Crystal  Theory  Remark  Result
GaAs0.8125P0.1875/Al0.5625Ga0.4375As on GaAs(110)  ML-HSE06 with spin–orbit coupling  this method failed a lab check  barrier height for holes going from GaAs0.8125P0.1875 to Al0.5625Ga0.4375As 0.27 eV
ZnSe0.9375S0.0625/Ge heterojunction on In0.423Ga0.577As(110)  ML-HSE06 with spin–orbit coupling  this method failed a lab check  barrier height for holes going from ZnS0.0625Se0.9375 to Ge -1.54 eV
Al0.125In0.875Sb/Al0.625Ga0.375As0.6875Sb0.3125 heterojunction on In0.875Al0.125As(001)  ML-HSE06 with spin–orbit coupling  this method failed a lab check  barrier height for holes going from In0.875Al0.125Sb to Al0.625Ga0.375As0.6875Sb0.3125 0.76 eV
Ge/Zn0.3125Cd0.6875S0.9375Se0.0625 on Si0.78125Ge0.21875(110)  ML-HSE06 with spin–orbit coupling  this method failed a lab check  barrier height for holes going from Ge to Zn0.3125Cd0.6875S0.9375Se0.0625 1.96 eV
In0.25Al0.75As0.6875Sb0.3125/Hg0.5625Cd0.4375S0.875Te0.125 heterojunction on InP(001)  ML-HSE06 with spin–orbit coupling  this method failed a lab check  barrier height for holes going from In0.25Al0.75As0.6875Sb0.3125 to Hg0.5625Cd0.4375S0.875Te0.125 0.60 eV
Si/In0.5625Al0.1875Ga0.25As on Si0.84375Ge0.15625(110)  ML-HSE06 with spin–orbit coupling  this method failed a lab check  barrier height for holes going from Si to In0.5625Al0.1875Ga0.25As -0.58 eV
Ge0.625Si0.375/Ge0.53125Si0.46875 heterojunction on Ge(001)  ML-HSE06 with spin–orbit coupling  this method failed a lab check  barrier height for holes going from Si0.375Ge0.625 to Si0.46875Ge0.53125 0.05 eV
Al0.75In0.25As/In0.5625Al0.4375As0.5625P0.4375 heterojunction on InP(001)  ML-HSE06 with spin–orbit coupling  this method failed a lab check  barrier height for holes going from In0.25Al0.75As to In0.5625Al0.4375As0.5625P0.4375 0.05 eV
Ga0.0625In0.9375As/AlSb heterojunction on InAs(001)  ML-HSE06 with spin–orbit coupling  this method failed a lab check  barrier height for holes going from In0.9375Ga0.0625As to AlSb -0.22 eV
CdSe/In0.9375Al0.0625As0.9375P0.0625 on InP(001)  ML-HSE06 with spin–orbit coupling  this method failed a lab check  barrier height for holes going from CdSe to In0.9375Al0.0625As0.9375P0.0625 -0.77 eV
Ga0.25Al0.75N/Zn0.75Cd0.25O heterojunction on GaN(0001)  ML-HSE06 with spin–orbit coupling  this method failed a lab check  barrier height for holes going from Al0.75Ga0.25N to Cd0.25Zn0.75O -0.60 eV
Si0.0625Ge0.84375Sn0.09375/Cd0.6875Zn0.3125S heterojunction on In0.125Al0.875As(001)  ML-HSE06 with spin–orbit coupling  this method failed a lab check  barrier height for holes going from Si0.0625Ge0.84375Sn0.09375 to Zn0.3125Cd0.6875S 2.03 eV
Cd0.625Hg0.375Te/Zn0.125Cd0.875Se0.25Te0.75 heterojunction on InSb(001)  ML-HSE06 with spin–orbit coupling  this method failed a lab check  barrier height for holes going from Hg0.375Cd0.625Te to Zn0.125Cd0.875Se0.25Te0.75 0.18 eV
GaAs/Cd0.625Zn0.375Se heterojunction on InAs0.5625P0.4375(110)  ML-HSE06 with spin–orbit coupling  this method failed a lab check  barrier height for holes going from GaAs to Zn0.375Cd0.625Se 1.01 eV
In0.6875Ga0.3125As0.75Sb0.25/In0.0625Al0.9375Sb on In0.8125Al0.1875As(001)  ML-HSE06 with spin–orbit coupling  this method failed a lab check  barrier height for holes going from In0.6875Ga0.3125As0.75Sb0.25 to In0.0625Al0.9375Sb -0.09 eV
Ga0.0625In0.9375P/GaSb heterojunction on GaSb(001)  ML-HSE06 with spin–orbit coupling  this method failed a lab check  barrier height for holes going from In0.9375Ga0.0625P to GaSb -0.77 eV
In0.75Ga0.25As0.8125Sb0.1875/AlSb0.9375As0.0625 heterojunction on GaAs(001)  ML-HSE06 with spin–orbit coupling  this method failed a lab check  barrier height for holes going from In0.75Ga0.25As0.8125Sb0.1875 to AlAs0.0625Sb0.9375 -0.11 eV
In0.125Al0.875As0.25Sb0.75/AlSb heterojunction on GaSb(001)  ML-HSE06 with spin–orbit coupling  this method failed a lab check  barrier height for holes going from In0.125Al0.875As0.25Sb0.75 to AlSb -0.06 eV
In0.75Ga0.25As0.4375P0.5625/AlSb0.25As0.75 heterojunction on In0.25Ga0.75As(110)  ML-HSE06 with spin–orbit coupling  this method failed a lab check  barrier height for holes going from In0.75Ga0.25As0.4375P0.5625 to AlAs0.75Sb0.25 0.03 eV
GaAs/Ga0.5Al0.5P heterojunction on In0.1875Al0.8125P(001)  ML-HSE06 with spin–orbit coupling  this method failed a lab check  barrier height for holes going from GaAs to Al0.5Ga0.5P 0.85 eV
In0.3125Ga0.6875As0.9375Sb0.0625/Al0.1875Ga0.8125As0.5P0.5 heterojunction on GaAs(110)  ML-HSE06 with spin–orbit coupling  this method failed a lab check  barrier height for holes going from In0.3125Ga0.6875As0.9375Sb0.0625 to Al0.1875Ga0.8125As0.5P0.5 0.56 eV
AlSb0.5As0.5/In0.5625Al0.0625Ga0.375As heterojunction on InP(001)  ML-HSE06 with spin–orbit coupling  this method failed a lab check  barrier height for holes going from AlAs0.5Sb0.5 to In0.5625Al0.0625Ga0.375As -0.01 eV
In0.875Ga0.125As/In0.75Al0.25As0.5P0.5 on InP(001)  ML-HSE06 with spin–orbit coupling  this method failed a lab check  barrier height for holes going from In0.875Ga0.125As to In0.75Al0.25As0.5P0.5 0.43 eV
In0.0625Al0.5625Ga0.375As/AlAs heterojunction on InP(110)  ML-HSE06 with spin–orbit coupling  this method failed a lab check  barrier height for holes going from In0.0625Al0.5625Ga0.375As to AlAs 0.24 eV
Al0.5In0.5As/In0.375Al0.25Ga0.375As heterojunction on In0.5Al0.5As(001)  ML-HSE06 with spin–orbit coupling  this method failed a lab check  barrier height for holes going from In0.5Al0.5As to In0.375Al0.25Ga0.375As -0.18 eV
Zn0.5Mg0.5S0.5Se0.5/Al0.75Ga0.25As0.875P0.125 on GaAs(001)  ML-HSE06 with spin–orbit coupling  this method failed a lab check  barrier height for holes going from Zn0.5Mg0.5S0.5Se0.5 to Al0.75Ga0.25As0.875P0.125 -1.30 eV
Hg0.375Cd0.625Se/In0.6875Ga0.3125P0.5Sb0.5 on Al0.125Ga0.875Sb(001)  ML-HSE06 with spin–orbit coupling  this method failed a lab check  barrier height for holes going from Hg0.375Cd0.625Se to In0.6875Ga0.3125P0.5Sb0.5 -0.70 eV
Al0.6875Ga0.3125As/In0.625Ga0.375As0.125P0.875 on InP(001)  ML-HSE06 with spin–orbit coupling  this method failed a lab check  barrier height for holes going from Al0.6875Ga0.3125As to In0.625Ga0.375As0.125P0.875 0.05 eV
InP0.5625As0.4375/Al0.25Ga0.75As heterojunction on InAs(110)  ML-HSE06 with spin–orbit coupling  this method failed a lab check  barrier height for holes going from InAs0.4375P0.5625 to Ga0.75Al0.25As -0.31 eV
Ga0.375Al0.625N/Ga0.3125In0.6875N heterojunction on GaN(0001)  ML-HSE06 with spin–orbit coupling  this method failed a lab check  barrier height for holes going from Al0.625Ga0.375N to In0.6875Ga0.3125N -0.99 eV
Al0.5In0.5As/Hg0.375Zn0.125Cd0.5Te heterojunction on Zn0.375Cd0.625Te(001)  ML-HSE06 with spin–orbit coupling  this method failed a lab check  barrier height for holes going from In0.5Al0.5As to Hg0.375Zn0.125Cd0.5Te -0.15 eV
AlSb/Al0.6875Ga0.3125As0.625Sb0.375 heterojunction on InP(110)  ML-HSE06 with spin–orbit coupling  this method failed a lab check  barrier height for holes going from AlSb to Al0.6875Ga0.3125As0.625Sb0.375 0.45 eV